A (10-11) slab of rhombohedral Y3VCu2Pd5 (R-3) was studied in ML-r2SCAN meta-GGA, where its adsorption energy of Cl by r2SCAN equals -2.70 eV. Within ML-RPBE, a (112) slab of tetragonal Cs8AlO4 (I4/mcm) is found to have an adsorption energy of H by RPBE of -0.38 eV. A copper atom occupying a tungsten lattice site (Cu_W) in hexagonal W2MoSe2S4 (P-6m2) was studied in ML-DD-RSH-CAM (remark: further charges may be stable), where its transition level above valence band (+1/0) equals 0.06 eV. Within ML-r²SCAN with HSE06 band edges, a missing calcium atom (v_Ca) in orthorhombic Ca2OBr2 (Pnma) (at the allowed chemical potentials that minimize its formation energy) (remark: further charges may be stable) is found to have a formation energy with Fermi level in mid gap of 1.38 eV. A (01-15) slab of rhombohedral Mn2Co2Ge (R-3m) was studied in ML-RPBE, where its adsorption energy of N by RPBE equals -0.79 eV. cubic MgSe(100)/orthorhombic GeSe(100) was studied in ML-r²SCAN+rVV10 (remark: this method failed a lab check), where its work of separation equals 0.39 J/m². cubic VMnFeZr (F-43m) was studied in ML-r2SCAN meta-GGA, where its shear modulus equals 52 GPa. Within ML-r²SCAN with HSE06 band edges, an YIr/O-terminated diamond(110) Schottky contact (remark: this method failed a lab check) is found to have an electron barrier of 3.87 eV. Within ML-r²SCAN with HSE06 band edges, a magnesium atom occupying an aluminum lattice site (Mg_Al) in orthorhombic AlSbO3 (P212121) (remark: further charges may be stable) is found to have a transition level above valence band (0/-1) of 1.16 eV. MgAl2Se4 (Fd-3m) was studied in ML-r²SCAN+rVV10, where its estimated band gap equals 2.37 eV. RuO2 on diamond(110) was studied in ML-r²SCAN with HSE06 band edges (remark: this method failed a lab check), where its electron barrier equals 3.78 eV. tetragonal Ni3P(110)/orthorhombic SrSnO3(001) was studied in ML-r²SCAN+rVV10 (remark: this method failed a lab check), where its work of separation equals 1.67 J/m².